Machine-learning estimates, not calculations

3C-SiC (space group F-43m), first-neighbour pair formed by Be substituting for Si and substitutional La on the C site
functional: ML-predicted HSE06
remark: shallow levels aren't counted
+1/0 thermodynamic level below the CBM: 1 eV